Estimated by a model fitted to DFT

## 4H-SiC, Pt_C–O_i
surrogate HSE06 results
binding energy (positive if they attract) (Fermi level at the valence band's top): 1.06 eV

## polar orthorhombic HfO2 [No. 29], Lu_Hf–Sc_Hf
estimated HSE06 results
binding energy (positive if they attract) (Lu_Hf(0) + Sc_Hf(+1) → Lu_Hf–Sc_Hf(+1)): 0.85 eV